Machine-learning estimates, not calculations

monoclinic HfO2, Hf-site In with an adjacent Hf vacancy in charge state -5
functional: surrogate r2SCAN
rate-limiting migration barrier: 2.32 eV

rutile SnO2 (space group P42/mnm), complex of a Cd atom occupying a Sn site and Ti replacing a Sn atom
functional: ML-predicted HSE06
reaction energy gain for Cd_Sn(+1) + Ti_Sn(0) → Cd_Sn–Ti_Sn(+1): 0.73 eV